# Estimates from a network trained on simulations for known or invented materials (not first-principles results)

ML-r2SCAN+rVV10 gives Sr₂TiO₄(001) (I4/mmm)/GdTaO₄(111̄) (P2/c) an interface dipole (ID) of -2.8 eV. ML-r2SCAN+rVV10 predicts that Al₅C₃N(0001) (P6₃/mmc)/SiO₂(110) (I4̄2d) has an interface dipole (ID) of -3.2 eV.